Values estimated by a neural network for materials that may not exist

crystal, symmetry, functional, unscreened Drude ħω_p [eV]
MnRhPdAl, "I-4m2, #119", ML-r2SCAN meta-GGA, 3.37